Values estimated by a neural network for materials that may not exist.

Calculations on rhombohedral Ba₇Hf₂Se₈S₁₇ (R-3m, no. 166) with ML-r2SCAN+rVV10 yield an estimated band gap of 1.35 eV.

With ML-r2SCAN meta-GGA, we obtain for InGe2BO6 (P1) an estimated band gap of 3.01 eV.